{"formula": "AuCr7N16(1 1 3) slab", "sg": "Amm2", "xc": "ML-PBEsol", "electron work function [eV]": 4.66}
{"formula": "C19H17NO3", "sg": "P-1", "xc": "ML-r2SCAN", "electronic contribution to the dielectric constant from r2SCAN": 3.03}
{"formula": "Si", "sg": "Cmcm", "case": "Cu in an interstitial position (Cu_i), at the chemical potential limit most favorable to the defect", "xc": "ML-r²SCAN with HSE06 band edges", "remark": "further charges may be stable", "defect formation energy E^f for a mid-gap Fermi level [eV]": 1.08}
{"formula": "KGa3(110) deposited on BaMg2Sb2(0001)", "xc": "ML-r²SCAN+rVV10 with HSE06 band edges", "valence-band edge of KGa3 above that of BaMg2Sb2 [eV]": 0.58}
{"formula": "V2MoO6(1 1 0) slab", "sg": "P4_2/mnm", "case": "from the bulk band edges", "xc": "ML-r²SCAN+U", "ionization potential (IP) [eV]": 6.03}
{"formula": "Al8Co3Cu9Os", "sg": "R-3m", "xc": "ML-r2SCAN", "predicted E_gap [eV]": 0.00}
{"formula": "Mg3ZnGa4Ag4Br24", "sg": "P-31c", "xc": "ML-r2SCAN", "remark": "without LO-TO splitting", "maximum zone-center phonon frequency (no LO-TO splitting) [cm^-1]": 301}
{"formula": "largely disordered MgZn on amorphous Al2O3 with 7 O/nm² between them", "xc": "ML-r2SCAN", "remark": "a learned potential made the glass; this method failed a lab check", "metal gate effective work function [eV]": 3.65}